{"formula": "InRu4Ti5", "sg": "P21/m, No. 11", "xc": "ML-r²SCAN", "cohesion energy [eV per atom]": 5.8}